Calculated results with some random noise added

Within approximate HSE06, a complex of Al substituting for Zn and a V_In vacancy in crystalline InGaZnO4, with Ga and Zn ordered in rows (remark: Al_Zn–v_In(+1) can rearrange into a lower defect; the host may rearrange around Al_Zn–v_In(+1); Al_Zn–v_In can rearrange into a lower defect; the host may rearrange around v_In(0)) is found to have a complex binding energy for total charge +1 of 0.37 eV. Within approximate HSE06, the Hf_Al-Hf_Al pair in rhombohedral LaAlO3 (R-3c) (remark: the host may rearrange around Hf_Al–Hf_Al(0)) is found to have an energy of the +2/0 transition above the valence band top of 4.76 eV. The Na-on-Ca substitution and one H atom in an interstitial position on neighbouring sites in fluorite CaF2 was studied in approximate HSE06, where its 0/-2 ionization level above the VBM equals 6.72 eV. N on O's site next to a vacancy of O in θ-Al2O3 (C2/m) was studied in approximate HSE06 (remark: a lower state of N_O–v_O(+2) may be missing), where its pair binding energy (N_O(0) + v_O(+2) → N_O–v_O(+2)) equals -0.16 eV. Sb interstitial carrying total charge +5 in TiO2 (rutile) was studied in approximate r2SCAN (remark: r2SCAN's barrier changed by -0.58 eV from the smaller supercell to the larger, so it may not be converged in the cell's size), where its diffusion barrier (within the (0 0 1) plane) equals 2.06 eV. Within approximate HSE06, the Nb_Hf-Sc_Hf complex in monoclinic HfO2 is found to have a stabilization energy of the pair in Nb_Hf(-1) + Sc_Hf(-1) → Nb_Hf–Sc_Hf(-2) of -0.29 eV. The nearest-neighbour pair of Zn at a site normally held by Ga and the Ga vacancy in zinc-blende GaSb was studied in approximate HSE06 (remark: the host may rearrange around Zn_Ga–v_Ga(0)), where its energy lowering upon pairing, Zn_Ga(-1) + v_Ga(-1) + 2 h⁺ → Zn_Ga–v_Ga(0) equals 0.28 eV. Y replacing an Al atom in wurtzite AlN was studied in approximate HSE06, where its ε(+1/0) above the valence band maximum equals -0.15 eV. N on O's site next to Zr on La's site in hexagonal La2O3 was studied in approximate HSE06, where its +3/0 level, VBM-referenced equals 2.57 eV. Within approximate HSE06, Si substituting for In directly beside N substituting for O in bixbyite In2O3 (remark: N_O–Si_In(+5) has rearranged away from the named sites; N_O–Si_In(+5) may not be converged; the host may rearrange around N_O–Si_In(+5)) is found to have a thermodynamic +5/+4 level above the valence band of 0.44 eV. Within approximate HSE06, O on As's site next to Si on Ga's site in zinc-blende GaAs (F-43m) (remark: O_As–Si_Ga(-2) has rearranged away from the named sites; the host may rearrange around O_As(-1)) is found to have a Fermi-level-dependent binding energy at the conduction band's bottom of 1.43 eV. Within approximate HSE06, a nearest-neighbor pair of a V_Si vacancy and P at a Si site in α-quartz SiO2 (remark: P_Si–v_Si(-1) has rearranged away from the named sites; the host may rearrange around P_Si–v_Si(-1); P_Si–v_Si(-3) may not be converged) is found to have a -1/-3 level relative to the VBM of 5.63 eV.